Output of a DFT surrogate

| Compound | Symmetry | Case | Method | Remark | Formation energy with Fermi level at valence band top (charge +1) [eV] |
|---|---|---|---|---|---|
| ReNa₅O₆ | C2/m | vanadium dopant on a Re site, in the growth regime where the defect forms most readily | ML-r2SCAN with HSE06 band edges | further charges may be stable | 0.4 |
| SrLa2Al2O7 | I4/mmm | Er on Sr's site, in the growth that favours it most | ML-r2SCAN with HSE06 band edges | further charges may be stable | -2.8 |
| Cu2GeS3 | Cmc21 | P on Ge's site, in the growth that favours it most | ML-r2SCAN with HSE06 band edges | further charges may be stable | 1.1 |
| BeGaSeAu | I2₁2₁2₁ | missing Se atom (VSe), in the growth regime where the defect forms most readily | ML-r2SCAN with HSE06 band edges | further charges may be stable | 1.9 |